## I41/amd Sn(110) on I-42m Cu2HgGeS4(001)
ML-r²SCAN+rVV10 with HSE06 band edges results
remark: this method failed a lab check
electron barrier: 0.23 eV

## film of FeCo(110) on Ar(100)
ML-r²SCAN+rVV10 with HSE06 band edges results
remark: this method failed a lab check
electron barrier: 4.08 eV

## film of TaRu(110) on Cu$_2$ZnSnSe$_4$(001)
ML-r²SCAN+rVV10 with HSE06 band edges results
remark: this method failed a lab check
electron barrier: 0.17 eV

## film of ScAl$_3$(110) on Al$_4$CO$_4$(010)
ML-r²SCAN+rVV10 with HSE06 band edges results
remark: this method failed a lab check
electron barrier: 1.40 eV